# Machine-learning estimates for possibly hypothetical materials (not first-principles results)

At the ML-r2SCAN level, Ba2MgGa4Si3 (space group P-4m2, No. 115) (remark: probably metallic, and in good metals electrons carry most of the heat) shows a minimum lattice thermal conductivity of 0.682 W/(m K). At the ML-r2SCAN+rVV10 level, CdF2·H2O (space group P21) shows a minimum lattice thermal conductivity of 1.02 W/(m K). According to ML-r2SCAN, Ta3Zn2C (space group I-4m2) (remark: probably metallic, and in good metals electrons carry most of the heat) has a minimum lattice thermal conductivity of 1.04 W/(m K). At the ML-r2SCAN level, NpAsTe (space group P4/nmm, No. 129) (remark: probably metallic, and in good metals electrons carry most of the heat) shows a minimum lattice thermal conductivity of 0.492 W/(m K). According to ML-r2SCAN, V4IrRu (space group P4/mmm, No. 123) (remark: probably metallic, and in good metals electrons carry most of the heat) has a minimum lattice thermal conductivity of 1.26 W/(m K). At the ML-r2SCAN level, Fe4MoCr3 (space group Pmmm, No. 47) (remark: probably metallic, and in good metals electrons carry most of the heat) shows a minimum lattice thermal conductivity of 1.30 W/(m K). According to ML-r2SCAN+rVV10, BeSn2Te4 (space group Cmcm, No. 63) (remark: probably metallic, and in good metals electrons carry most of the heat) has a minimum lattice thermal conductivity of 0.375 W/(m K). At the ML-r2SCAN level, Zr2Ni2Sb4Pd5Rh2 (space group Amm2, No. 38) (remark: probably metallic, and in good metals electrons carry most of the heat) shows a minimum lattice thermal conductivity of 0.736 W/(m K). At the ML-r2SCAN level, Ca5NiIn2 (space group I4/mcm, No. 140) (remark: probably metallic, and in good metals electrons carry most of the heat) shows a minimum lattice thermal conductivity of 0.439 W/(m K). At the ML-r2SCAN level, Ta7MoN8 (space group P-62m, No. 189) (remark: probably metallic, and in good metals electrons carry most of the heat) shows a minimum lattice thermal conductivity of 1.68 W/(m K). According to ML-r2SCAN+rVV10, La8GaCu3Ni5 (space group C2/m, No. 12) (remark: probably metallic, and in good metals electrons carry most of the heat) has a minimum lattice thermal conductivity of 0.421 W/(m K). According to ML-r2SCAN+rVV10, C4H6SrN6O8P2 (space group P21/c) has a minimum lattice thermal conductivity of 1.16 W/(m K). According to ML-r2SCAN, SrOsPtAs2 (space group I-4m2, No. 119) (remark: probably metallic, and in good metals electrons carry most of the heat) has a minimum lattice thermal conductivity of 0.481 W/(m K). At the ML-r2SCAN level, Nb3As (space group Pm-3n) (remark: probably metallic, and in good metals electrons carry most of the heat) shows a minimum lattice thermal conductivity of 1.06 W/(m K). According to ML-r2SCAN+U, CuPd2O3 (space group Cmme, No. 67) has a minimum lattice thermal conductivity of 1.05 W/(m K). According to ML-r2SCAN, AgBiF4 (space group P21/c) has a minimum lattice thermal conductivity of 0.562 W/(m K). At the ML-r2SCAN level, Pd3Hf7 (space group C2/m, No. 12) (remark: probably metallic, and in good metals electrons carry most of the heat) shows a minimum lattice thermal conductivity of 0.580 W/(m K). At the ML-r2SCAN level, Sc6RhBi2 (space group P-62m, No. 189) (remark: probably metallic, and in good metals electrons carry most of the heat) shows a minimum lattice thermal conductivity of 0.641 W/(m K). According to ML-r2SCAN+rVV10, BeFe2Bi4 (space group Cmcm, No. 63) (remark: probably metallic, and in good metals electrons carry most of the heat) has a minimum lattice thermal conductivity of 0.361 W/(m K). According to ML-r2SCAN, Ta2Cu12SnGeTe8Se8 (space group P4mm, No. 99) has a minimum lattice thermal conductivity of 0.464 W/(m K). At the ML-r2SCAN level, Mg15Ti6In9Si10Au5 (space group P-62m, No. 189) (remark: probably metallic, and in good metals electrons carry most of the heat) shows a minimum lattice thermal conductivity of 0.796 W/(m K). At the ML-r2SCAN level, Sc4MnPt5 (space group P4/mmm, No. 123) (remark: probably metallic, and in good metals electrons carry most of the heat) shows a minimum lattice thermal conductivity of 0.675 W/(m K). At the ML-r2SCAN level, Nd2In5Pb (space group Cmcm, No. 63) (remark: probably metallic, and in good metals electrons carry most of the heat) shows a minimum lattice thermal conductivity of 0.438 W/(m K). At the ML-r2SCAN level, Cu7Ge3 (space group C2/m, No. 12) (remark: probably metallic, and in good metals electrons carry most of the heat) shows a minimum lattice thermal conductivity of 0.85 W/(m K).